compound, functional, remark, result
La₀.₅Bi₀.₅GaO₃/YInO₃ grown on CaHf₀.₇₅Ti₀.₂₅O₃(001), an ML model of a dielectric-dependent hybrid+SOC, this method failed a lab check, CBM of YInO₃ relative to La₀.₅Bi₀.₅GaO₃ 0.4 eV
SrGeO₃/CaHf₀.₂₅Sn₀.₇₅O₃ grown on LSAT(001), an ML model of a dielectric-dependent hybrid+SOC, this method failed a lab check, CBM of CaHf₀.₂₅Sn₀.₇₅O₃ relative to SrGeO₃ 2.9 eV
β-Al₁.₅In₀.₅O₃/β-Al₁.₂₅Ga₀.₇₅O₃ grown on β-Al₁.₂₅Ga₀.₇₅O₃(010), an ML model of a dielectric-dependent hybrid+SOC, this method failed a lab check, CBM of β-Al₁.₂₅Ga₀.₇₅O₃ relative to β-Al₁.₅In₀.₅O₃ 0.7 eV
K0.5Ag0.5TaO3/Ba0.5Pb0.5HfO3 on PrScO3(001), an ML model of a dielectric-dependent hybrid+SOC, this method failed a lab check, CBM of Ba₀.₅Pb₀.₅HfO₃ relative to K₀.₅Ag₀.₅TaO₃ 0.9 eV
β-In₀.₅Ga₁.₅O₃/β-Al₁.₂₅In₀.₂₅Ga₀.₅O₃ grown on β-Al₀.₅Ga₁.₅O₃(010), an ML model of a dielectric-dependent hybrid+SOC, this method failed a lab check, CBM of β-Al₁.₂₅In₀.₂₅Ga₀.₅O₃ relative to β-In₀.₅Ga₁.₅O₃ 1.3 eV
β-Al₀.₅In₀.₂₅Ga₁.₂₅O₃/β-Al₁.₂₅In₀.₂₅Ga₀.₅O₃ grown on β-Al₀.₅Ga₁.₅O₃(−201), an ML model of a dielectric-dependent hybrid+SOC, this method failed a lab check, CBM of β-Al₁.₂₅In₀.₂₅Ga₀.₅O₃ relative to β-Al₀.₅In₀.₂₅Ga₁.₂₅O₃ 0.5 eV
PbZr₀.₂₅Ti₀.₇₅O₃/LaScO₃ grown on PrScO₃(001), an ML model of a dielectric-dependent hybrid+SOC, this method failed a lab check, CBM of LaScO₃ relative to PbZr₀.₂₅Ti₀.₇₅O₃ 2.8 eV
Ca₀.₅Pb₀.₅Zr₀.₅Hf₀.₅O₃/PbZrO₃ grown on SrZrO₃(001), an ML model of a dielectric-dependent hybrid+SOC, this method failed a lab check, CBM of PbZrO₃ relative to Ca₀.₅Pb₀.₅Zr₀.₅Hf₀.₅O₃ -1.2 eV
CaSnO₃/K₀.₅Ag₀.₅TaO₃ grown on NaNbO₃(001), an ML model of a dielectric-dependent hybrid+SOC, this method failed a lab check, CBM of K₀.₅Ag₀.₅TaO₃ relative to CaSnO₃ -0.8 eV
β-AlGaO3/β-Al0.75In0.25GaO3 on β-Al0.75Ga1.25O3(010), an ML model of a dielectric-dependent hybrid+SOC, this method failed a lab check, CBM of β-Al₀.₇₅In₀.₂₅GaO₃ relative to β-AlGaO₃ -0.6 eV
β-AlIn₀.₂₅Ga₀.₇₅O₃/β-Al₁.₅Ga₀.₅O₃ grown on β-In₀.₂₅Ga₁.₇₅O₃(010), an ML model of a dielectric-dependent hybrid+SOC, this method failed a lab check, CBM of β-Al₁.₅Ga₀.₅O₃ relative to β-AlIn₀.₂₅Ga₀.₇₅O₃ 0.8 eV
BaSn₀.₂₅Ti₀.₇₅O₃/Ba₀.₅Pb₀.₅ZrO₃ grown on SrTiO₃(001), an ML model of a dielectric-dependent hybrid+SOC, this method failed a lab check, CBM of Ba₀.₅Pb₀.₅ZrO₃ relative to BaSn₀.₂₅Ti₀.₇₅O₃ 1.1 eV
BaZrO3/SrSnO3 on LaYO3(001), an ML model of a dielectric-dependent hybrid+SOC, this method failed a lab check, CBM of SrSnO₃ relative to BaZrO₃ -1.7 eV
β-Al₁.₂₅In₀.₂₅Ga₀.₅O₃/β-Al₀.₅Ga₁.₅O₃ grown on β-In₀.₅Ga₁.₅O₃(010), an ML model of a dielectric-dependent hybrid+SOC, this method failed a lab check, CBM of β-Al₀.₅Ga₁.₅O₃ relative to β-Al₁.₂₅In₀.₂₅Ga₀.₅O₃ -0.3 eV
K₀.₅Ag₀.₅NbO₃/SrTiO₃ grown on BaSn₀.₂₅Ti₀.₇₅O₃(001), an ML model of a dielectric-dependent hybrid+SOC, this method failed a lab check, CBM of SrTiO₃ relative to K₀.₅Ag₀.₅NbO₃ 0.6 eV
CaSnO₃/La₀.₅Bi₀.₅ScO₃ grown on AgTa₀.₇₅Nb₀.₂₅O₃(001), an ML model of a dielectric-dependent hybrid+SOC, this method failed a lab check, CBM of La₀.₅Bi₀.₅ScO₃ relative to CaSnO₃ 0.4 eV
BiScO₃/SrSnO₃ grown on BaSnO₃(001), an ML model of a dielectric-dependent hybrid+SOC, this method failed a lab check, CBM of SrSnO₃ relative to BiScO₃ -0.6 eV
PbHfO₃/KNbO₃ grown on PbHf₀.₂₅Sn₀.₇₅O₃(001), an ML model of a dielectric-dependent hybrid+SOC, this method failed a lab check, CBM of KNbO₃ relative to PbHfO₃ -1.4 eV
KNbO₃/K₀.₅Ag₀.₅Ta₀.₅Nb₀.₅O₃ grown on SrTiO₃(001), an ML model of a dielectric-dependent hybrid+SOC, this method failed a lab check, CBM of K₀.₅Ag₀.₅Ta₀.₅Nb₀.₅O₃ relative to KNbO₃ 0.4 eV
β-Al₁.₂₅In₀.₂₅Ga₀.₅O₃/β-Al₁.₅In₀.₅O₃ grown on β-Al₀.₅Ga₁.₅O₃(−201), an ML model of a dielectric-dependent hybrid+SOC, this method failed a lab check, CBM of β-Al₁.₅In₀.₅O₃ relative to β-Al₁.₂₅In₀.₂₅Ga₀.₅O₃ 0.2 eV
CaTiO₃/CaHf₀.₂₅Sn₀.₇₅O₃ grown on LSAT(001), an ML model of a dielectric-dependent hybrid+SOC, this method failed a lab check, CBM of CaHf₀.₂₅Sn₀.₇₅O₃ relative to CaTiO₃ 1.3 eV
K₀.₅Na₀.₅SbO₃/K₀.₅Ag₀.₅TaO₃ grown on K₀.₅Ag₀.₅TaO₃(001), an ML model of a dielectric-dependent hybrid+SOC, this method failed a lab check, CBM of K₀.₅Ag₀.₅TaO₃ relative to K₀.₅Na₀.₅SbO₃ 2.1 eV
β-Al₀.₅In₀.₅GaO₃/β-Al₀.₇₅Ga₁.₂₅O₃ grown on β-In₀.₅Ga₁.₅O₃(001), an ML model of a dielectric-dependent hybrid+SOC, this method failed a lab check, CBM of β-Al₀.₇₅Ga₁.₂₅O₃ relative to β-Al₀.₅In₀.₅GaO₃ 0.4 eV
NaTaO₃/LaScO₃ grown on Ba₀.₅Pb₀.₅Hf₀.₂₅Sn₀.₇₅O₃(001), an ML model of a dielectric-dependent hybrid+SOC, this method failed a lab check, CBM of LaScO₃ relative to NaTaO₃ 2.1 eV